ML estimates for known or invented materials (not calculations):

Within ML-r2SCAN, Cu₂FPS₄Sn [P2₁/c, No. 14] is found to have a high-frequency edge of the phonon DOS of 639 cm-1.
Within ML-r2SCAN, Be₃Mg₄S₂₀Si₂Y₆ [P2₁, No. 4] is found to have a high-frequency edge of the phonon DOS of 623 cm-1.